Machine-learning estimates, not calculations

compound	case	theory	result
α-Al2O3	Mo atom occupying an Al site paired with Ta in place of one Al atom	surrogate HSE06	binding energy (positive if they attract) (Mo_Al(-1) + Ta_Al(-2) → Mo_Al–Ta_Al(-3)) 1.35 eV
diamond cubic Si	Be_i-O_i pair	ML-HSE06	E_B (neutral) 0.74 eV